Machine-learning estimates for real and hypothetical materials

ML-r2SCAN+rVV10 with HSE06 band edges gives LaPt2 (111) on top of LiO (0001) (remark: this method failed a lab check) an electron barrier of 1.79 eV.

ML-r2SCAN+U predicts that Mg16Mn3SnO20 (C2/m, monoclinic) (remark: without LO-TO splitting) has a top optical phonon of 625 cm-1.

ML-r2SCAN predicts that an amorphous SiO2–HfO2 dielectric stack incorporating a layer of Al–Mg–O with cation fractions of 75% Al and 25% Mg (remark: a learned potential made the glass; this method failed a lab check; the HfO2 is largely crystalline) has a threshold shift of 0.013 V.

ML-r2SCAN predicts that In2AsP (001) with a CrSi overlayer has an interface energy of 1.58 J/m².

ML-HSE06 + spin-orbit coupling gives the GaSb/In0.125Al0.875As0.375Sb0.625 interface, pseudomorphic on GaAs0.125Sb0.875(001) (remark: this method failed a lab check) an electron barrier from the first layer into the second of 0.24 eV.

ML-r2SCAN+rVV10 gives monolayer SnS on Td-WTe2 a unrelaxed work of separation of 0.32 J/m².

ML-DD-RSH-CAM with spin-orbit coupling gives CdSi15SnAs11P2 (P-1, triclinic) an estimated band gap of 0.89 eV.

an ML model of a dielectric-dependent hybrid + spin-orbit coupling predicts that the β-(AlxGa1−x)2O3 (x = 0.375)/β-(AlxGa1−x)2O3 (x = 0.625) interface, pseudomorphic on β-Al1.5In0.5O3(−201) (remark: this method failed a lab check) has an electron barrier from the first layer into the second of 0.45 eV.

ML-r2SCAN+rVV10 gives Th3TaH28C9N27 (P21/c, monoclinic) a hole mass of 13.8 m_e.

ML-r2SCAN+rVV10 gives B2F6Br10 (P-1) an energy of formation of -1.24 eV/atom.

ML-r2SCAN gives Sc16O15 (R-3m, rhombohedral) an energy of formation of -3.03 eV/atom.

ML-r2SCAN+rVV10 predicts that a film of YGe (001) on WC (10-10) (remark: this method failed a lab check) has a work of separation of 2.75 J/m².